Machine-learning estimates for real and hypothetical materials (not first-principles results)

[ML-r2SCAN with HSE06 band edges] NiSb2/Si(110) metal-semiconductor junction, with O segregated at the interface (remark: this method failed a lab check): n-type Schottky barrier = 0.62 eV
[ML-r2SCAN with HSE06 band edges] Ti3AlC2 on Ga2AsSb(001) (remark: this method failed a lab check): n-type Schottky barrier = 0.02 eV
[ML-r2SCAN with HSE06 band edges] ZrB12 on Si(110) (remark: this method failed a lab check): n-type Schottky barrier = 0.43 eV
[ML-r2SCAN with HSE06 band edges] Ti2Pd3 on GaAs(001) (remark: this method failed a lab check): n-type Schottky barrier = 0.60 eV